Output of a DFT surrogate for known or invented materials (not simulated directly)

formula & functional & electron barrier [eV] \\
\hline
Cu3Au(111) on Zr-ended orthorhombic perovskite-type SrZrO3(010) & ML-r²SCAN+rVV10 with HSE06 band edges & 2.2 \\
Na(110) on Ga2O3(100) (β-gallia type) & ML-r²SCAN+rVV10 with HSE06 band edges & -0.2 \\